Estimates for ideal, clean interfaces

formula; functional; remark; interfacial work of separation [J/m²]
TiTc (111) [Pm-3m] covered by NbGa3 (001) [I4/mmm]; ML-estimated r2SCAN+rVV10; -; 4.13
AgInO2 (01-12) [R-3m] covered by MgSb2O6 (100) [P42/mnm]; ML-estimated r2SCAN+rVV10; -; 0.99
ZnSiO3 (100) [C2/c] covered by NbRh3 (111) [Pm-3m]; ML-estimated r2SCAN+rVV10; this method failed a lab check: work of separation; 1.94
Ir3Si (001) [I4/mcm] covered by TmTl (100) [Pm-3m]; ML-estimated r2SCAN+rVV10; -; 4.62
BaMoO3 (111) [Pm-3m] covered by In (101) [I4/mmm]; ML-estimated r2SCAN+rVV10; -; 1.98
InN (10-10) [P63mc] covered by CrSBr (001) [Pmmn]; ML-estimated r2SCAN+rVV10; -; 0.31
Nb3Te (100) [Pm-3n] covered by TiN (100) [Fm-3m]; ML-estimated r2SCAN+rVV10; -; 1.96
R-3c NdAlO3(10-11) on R-3m GaGeTe(0001); ML-estimated r2SCAN+rVV10; -; 0.33
ZnCN2 (100) [I-42d] covered by PdF4 (010) [Fdd2]; ML-estimated r2SCAN+rVV10; -; 1.08
Cr2AlC (0001) [P63/mmc] covered by VTc (111) [Pm-3m]; ML-estimated r2SCAN+rVV10; -; 5
NbAu2 (10-10) [P6/mmm] covered by NbSe2 (0001) [P63/mmc]; ML-estimated r2SCAN+rVV10; -; 2.37
HgCdO2 (100) [C2/m] covered by GaN (10-10) [P63mc]; ML-estimated r2SCAN+rVV10; -; 1.1